## film of Pm-3m FeCo(110) on R3m NiS(11-20)
ML-r2SCAN+rVV10 results
Φ(FeCo) − Φ(NiS): -0.58 eV

## film of Pnma Co2Si(001) on P4_2/mnm IrO2(100)
ML-r2SCAN+rVV10 results
Φ(Co2Si) − Φ(IrO2): -1.47 eV